Neural-network predictions for materials that may not exist.

With ML-r²SCAN with hybrid band edges, we obtain for an a-TiGeO4/4H-SiC gate stack (remark: a learned potential made the glass; this method failed a lab check) a ΔEc (insulator relative to the semiconductor) of 0.33 eV. With ML-r²SCAN+rVV10 with HSE06 band edges, we obtain for a tantalum monoboride (010) contact on gadolinium stannate (110) (remark: this method failed a lab check; 4f levels left out) a ΦBn of 0.91 eV. Calculations on SiS4 (P-4c2, tetragonal) with ML-r²SCANh (remark: without LO-TO splitting) yield an ω_max(Γ) of 620 cm⁻¹. Calculations on N on O's site in Cs2BaTe2O7 (P-1) (in the growth that favours it most) with ML-r²SCAN with HSE06 band edges (remark: further charges may be stable) yield a formation energy for EF in the middle of the band gap of 3.87 eV. With ML-r2SCAN, we obtain for a largely disordered La3Ru/a-ZrO2 stack, with 7 O/nm² at the interface (remark: a learned potential made the glass; this method failed a lab check) an effective workfunction Φ_eff of 3.45 eV. Calculations on Zr2YP2 (Immm, orthorhombic) with ML-r2SCAN yield a modulus of elasticity in shear of 68 GPa. Calculations on GaPtV (Cmmm, orthorhombic) with ML-r2SCAN yield a ΔHf of -0.56 eV per atom. Calculations on the Nb3V3Si2 (10-11) surface (R32, rhombohedral) with ML-RPBE yield an E_ads of CO (RPBE) of -2.45 eV.